Ca(FO3)2·H2O (C2/c), N substitutional on O (N_O); ML-HSE (remark: further charges may be stable); (−/0) charge transition level above the VBM 2.91 eV
AgAlSeS (I2_12_12_1), vacancy on the Se sublattice (V_Se); ML-HSE (remark: further charges may be stable); (−/0) charge transition level above the VBM 2.24 eV
LiPtAsS2 (P21), As vacancy; ML-HSE (remark: further charges may be stable); (−/0) charge transition level above the VBM 1.07 eV
ordered CsIn0.5Al0.5Te2 (I-4), vacancy on the Te sublattice (V_Te); ML-DD-RSH-CAM (remark: further charges may be stable); (−/0) charge transition level above the VBM 2.46 eV
SiAgGeN3 (P1), interstitial N; ML-r²SCAN with HSE06 band edges (remark: further charges may be stable); (−/0) charge transition level above the VBM 1.93 eV
Cu2ZnSiTeS3 (Cm), C on Te's site; ML-r²SCAN with HSE06 band edges (remark: further charges may be stable); (−/0) charge transition level above the VBM 0.26 eV
Fe3InO6 (R-3), Hf substitutional on Fe (Hf_Fe); ML-r²SCAN with HSE06 band edges (remark: further charges may be stable); (−/0) charge transition level above the VBM 3.26 eV
CuPO4 (Pnma), P on Cu's site; ML-DD-RSH-CAM (remark: further charges may be stable); (−/0) charge transition level above the VBM 2.40 eV
zinc diarsenide (P4_32_12), C substitutional on As (C_As); ML-DD-RSH-CAM (remark: further charges may be stable); (−/0) charge transition level above the VBM 0.22 eV
lithium hexafluoroantimonate (R-3), Se substitutional on F (Se_F); ML-HSE (remark: further charges may be stable); (−/0) charge transition level above the VBM 5.94 eV
ordered In0.5Al0.5Sb (P-4m2), Y substitutional on Al (Y_Al); ML-HSE (remark: further charges may be stable); (−/0) charge transition level above the VBM 1.44 eV
ordered AgGaTe1.5S0.5 (C2), vacancy on the Te sublattice (V_Te); ML-HSE (remark: further charges may be stable); (−/0) charge transition level above the VBM 0.89 eV
AgAu3Sc4O8 (P2/m), interstitial Sc; ML-r²SCAN+rVV10 with HSE06 band edges (remark: further charges may be stable); (−/0) charge transition level above the VBM 2.34 eV
AgInTeSe (Cc), Mg substitutional on In (Mg_In); ML-HSE (remark: further charges may be stable); (−/0) charge transition level above the VBM 0.02 eV
mercuric bromide (Cmc2_1), Zn substitutional on Hg (Zn_Hg); ML-r²SCAN+rVV10 with HSE06 band edges (remark: further charges may be stable); (−/0) charge transition level above the VBM 3.03 eV
KCd(NO2)3 (R3), Cd-on-K antisite defect (Cd_K); ML-HSE (remark: further charges may be stable); (−/0) charge transition level above the VBM 3.45 eV
Cu2ZnSiSe2S2 (C2), Li substitutional on Zn (Li_Zn); ML-r²SCAN with HSE06 band edges (remark: further charges may be stable); (−/0) charge transition level above the VBM 0.10 eV
Ca3Y2Mg2Ge2O12 (Cc), Fe on Ca's site; ML-r²SCAN with HSE06 band edges (remark: further charges may be stable); (−/0) charge transition level above the VBM 4.88 eV
BaSr3F8 (Pm-3m), V on Sr's site; ML-r²SCAN with HSE06 band edges (remark: further charges may be stable); (−/0) charge transition level above the VBM 7.83 eV
ordered BaSiAs1.5P0.5 (C2), vacancy on the As sublattice (V_As); ML-DD-RSH-CAM (remark: further charges may be stable); (−/0) charge transition level above the VBM 0.95 eV
Sr2CaWO6 (P21/c), N on O's site; ML-r²SCAN with HSE06 band edges (remark: further charges may be stable); (−/0) charge transition level above the VBM 2.01 eV
Y3AlO6 (Cmc2_1), N substitutional on O (N_O); ML-r²SCAN with HSE06 band edges (remark: further charges may be stable); (−/0) charge transition level above the VBM 2.21 eV
chalcopyrite Ga0.5Al0.5N, Mg substitutional on Ga (Mg_Ga); ML-r²SCAN with HSE06 band edges (remark: further charges may be stable); (−/0) charge transition level above the VBM 0.79 eV
γ-calcium orthogermanate, Rh substitutional on Ca (Rh_Ca); ML-r²SCAN with HSE06 band edges (remark: further charges may be stable); (−/0) charge transition level above the VBM 4.49 eV
lanthanum oxyorthosilicate (P2_1/c), Mn substitutional on Si (Mn_Si); ML-r²SCAN with HSE06 band edges (remark: further charges may be stable); (−/0) charge transition level above the VBM 2.86 eV
calcium titanium silicate (C2/c), Al substitutional on Ti (Al_Ti); ML-r²SCAN with HSE06 band edges (remark: further charges may be stable); (−/0) charge transition level above the VBM 1.27 eV
Lu2Al2As2O9 (Pbam), As on Lu's site; ML-HSE (remark: further charges may be stable); (−/0) charge transition level above the VBM 3.92 eV
Ag2HgGeS4 (I-4), S on Ge's site; ML-r²SCAN with HSE06 band edges (remark: further charges may be stable); (−/0) charge transition level above the VBM 1.13 eV
tin ditelluride (Fdd2), vacancy on the Te sublattice (V_Te); ML-HSE (remark: further charges may be stable); (−/0) charge transition level above the VBM 1.07 eV
NbS3 (P21/c), interstitial H; ML-HSE (remark: further charges may be stable); (−/0) charge transition level above the VBM 0.70 eV
ZnBiGaO4 (Cmcm), Mg substitutional on Bi (Mg_Bi); ML-HSE (remark: further charges may be stable); (−/0) charge transition level above the VBM 0.42 eV
HoCuS2 (Pnma), Zr substitutional on Ho (Zr_Ho); ML-HSE (remark: further charges may be stable; 4f levels left out); (−/0) charge transition level above the VBM 2.52 eV